To the reader: each result here is what a machine-learned model estimates the named functional would give, not a calculation or measurement. Some random noise has been added.

The surrogate hybrid DFT (HSE06) result for the binding energy (isolated defects minus complex) for neutral pair from neutral constituents of the Cuᵢ–Mo(Ge) pair in α-Ge is about 1.9 eV.
The surrogate DFT (r2SCAN) value of the best-site segregation energy for one Zn atom in an interstitial position at the plane of contact between HfO<sub>2</sub> and Si(001) (remark: an idealized interface; a learned potential made the glass) is -2.47 eV.
The surrogate hybrid DFT (HSE06) E<sub>bind</sub> (neutral pair from neutral constituents, positive if bound) for the Ca<sub>Ge</sub>–Pd<sub>Ge</sub> center in zinc-blende SiGe (atomically ordered alloy) is 1.15 eV.
For a Pd interstitial defect paired with a substitutional La impurity at the Sc site in C-type scandium oxide, the binding energy (positive if they attract) (between neutral defects) at the surrogate hybrid DFT (HSE06) level of theory is 1.4 eV.
